Surrogate-model predictions

Task: estimate the ML-r2SCAN meta-GGA result for diffusion of the As_C-V_C complex in 3C-SiC (q = 0).
Answer: migration barrier 4.53 eV